Crystal, Symmetry, Method, Intensity reflection coefficient at 650 nm [%]
SrYCu10, Pmmm, ML-r²SCAN, 68.9